Predictions of a model fitted to DFT for possibly hypothetical materials (not first-principles results).

ML-r2SCAN+rVV10 run on LaZn(111)/YVO₄(110) stack (remark: this method failed a lab check) finished: work of separation = 1.62 J/m²
ML-r2SCAN with HSE06 band edges run on HfAl₃ on O-terminated diamond(111) (remark: this method failed a lab check) finished: electron barrier = 3.05 eV
ML-r2SCAN+rVV10 with HSE06 band edges run on CoAl(110) on Ta2O5(111) (B-type pentoxide structure) finished: electron barrier = 0.94 eV
ML-DFT (r2SCAN) run on a-Co₀.₄₈Fe₀.₃₄B₀.₁₄Ta₀.₀₄ (remark: a learned potential made the glass) finished: density = 8.68 g/cm³
ML-r2SCAN+rVV10 run on Sn2SiTe6 [C2/c] finished: energy of formation = -0.08 eV per atom
ML-DFT (r2SCAN) run on FeCr₃Ge₂ [Fmm2] finished: bulk modulus = 100 GPa
ML-r2SCAN+rVV10 run on Rh(100)/single-layer MoSi₂N₄ finished: unrelaxed work of separation = 0.62 J/m²
ML-r2SCAN+rVV10 with HSE06 band edges run on disodium selenide [Fm3̄m], Ca_Na defect, in the growth that favours it most (remark: further charges may be stable) finished: formation energy with Fermi level in mid gap = -0.59 eV
ML-DFT-PBEsol run on Mo64Si31C32Sb [P-6m2] finished: energy of formation = -0.32 eV per atom
ML-r2SCAN+U run on Mo₃NaO₈ [C2/m] finished: hole mass = 5.2 m_e
ML-r2SCANh run on Pb₃Zn₃WO₁₄V₂ [P321] (remark: without LO-TO splitting) finished: top optical phonon = 959 cm⁻¹
ML-r2SCAN with HSE06 band edges run on HfNiSr₂S₅ [Cmc2₁], Ni_Hf defect (remark: further charges may be stable) finished: transition level above valence band (0/-1) = 0.62 eV
ML-DFT (r2SCAN) run on melt-quenched amorphous Sr₀.₅₈Ta₀.₃₇Nb₀.₀₅O₁.₆₃ (remark: a learned potential made the glass) finished: static dielectric constant = 13.9
ML-DFT (r2SCAN) run on SrMgTa4Bi4O18 [Cmce], (100) surface finished: ionization potential = 7.01 eV
ML-DFT (r2SCAN) run on NaBe7SnHgPo8 [C2] finished: shear modulus = 20.2 GPa
ML-DFT (r2SCAN) run on GaNi₂ [Pnma], V_Ga× defect, Ga-rich finished: defect formation energy = 2.22 eV